Surrogate-model predictions for materials that may not exist (not first-principles results):

formula & space group & theory & elastic stiffness constant C13 [GPa] \\
\hline
BaRhIn4 & P6/mmm & ML-r2SCAN & 31 \\